{"formula": "TiSb on AlN(000-1)", "xc": "ML-r2SCAN with HSE06 band edges", "remark": "this method failed a lab check", "ΦBn [eV]": 1.86}
{"formula": "Al0.54Zr0.46 metallic glass", "xc": "ML-r²SCAN", "remark": "a learned potential made the glass", "mass density (ρ) [g/cm^3]": 4.94}
{"formula": "In2Cu6SiS5", "sg": "P3m1", "xc": "ML-r2SCAN+rVV10", "r2SCAN-BTE orientationally averaged lattice thermal conductivity at room temperature in the isotopically pure limit [W/m-K]": 0.70}
{"formula": "HgMn4TeS4", "sg": "Imm2", "xc": "ML-r2SCAN+rVV10", "heat of formation [eV atom⁻¹]": -0.79}